# A fitted model's guesses (not simulated directly)

[ML-r²SCAN+rVV10] amorphous As12P14Se74 (remark: a learned potential made the glass): ΔE_form = 0.0 eV/atom